Estimated by a model fitted to DFT

ML-estimated HSE gives a nearest-neighbor Al_Hf–Hf_O pair in monoclinic HfO2 an E_b (positive means attraction) for Al_Hf′ + Hf_O• -> (Al_Hf–Hf_O)× of 2.23 eV.
ML-HSE predicts that K on Si's site next to interstitial C in 4H-SiC (P63mc) has an E_b (positive means attraction) for K_Si× + C_i•• -> (K_Si–C_i)•• of 2.55 eV.